Estimates, from a fitted model

For each compound: ML-estimated band gap [eV]; ML-estimated indentation hardness [GPa]
K2TiBi2S4 1.09, 1.48
Cd3Te3S10 2.02, 1.45
Rb4.94K0.06SiAs3 1.21, 1.39
BN4Cl2O4 (Pnma) 3.72, 0.89
LiHoO2 6.10, 5.2
Sr2SmInSe5 2.28, 2.45
Li0.8Zn0.09Ge1.91Ga0.2N3 (Cmc21) 3.65, 13.9
Y0.45VBi0.55O4 2.59, 5.1